{"compound": "crystalline ZrPb on amorphous Al2O3", "method": "ML-r2SCAN meta-GGA", "remark": "a learned potential made the glass; this method failed a lab check", "effective metal work function [eV]": 3.8}
{"compound": "Hf₃Nb₂Fe₅Sb₅", "space_group": "#44", "method": "ML-r2SCAN meta-GGA", "plasma frequency ωp [eV]": 1.6}
{"compound": "Pt (110)/cubic C (110) stack", "method": "ML-r2SCAN+rVV10 with HSE06 band edges", "remark": "this method failed a lab check", "φBn [eV]": 4.2}
{"compound": "FeMg2RhH7", "space_group": "P63/mmc", "method": "ML-r2SCAN meta-GGA", "formation enthalpy [eV per atom]": -0.3}
{"compound": "amorphous S₄₂Sb₃₆Ge₂₂", "method": "an ML model of a learned potential", "ρ [g/cc]": 4.3}
{"compound": "Ba₃SrTa₂O₉", "space_group": "#164", "method": "ML-r2SCAN meta-GGA", "ε_inf": 4.1}
{"compound": "Ba₂Ca₂ZnCdF₁₂", "space_group": "#44", "method": "ML-r2SCAN meta-GGA", "formation enthalpy [eV per atom]": -3.6}
{"compound": "Al₁₂Fe₂Ni₆Ir₃Pt₁₂Rh₅(110) surface", "space_group": "#225", "method": "ML-r2SCAN meta-GGA", "surface energy per unit area [J m⁻²]": 2.1}